Formula & Symmetry & Theory & Work function [eV] \\
\hline
CdSc$_6$N$_4$(10$\bar{1}$) & No. 12 & ML-r2SCAN & 2.96 \\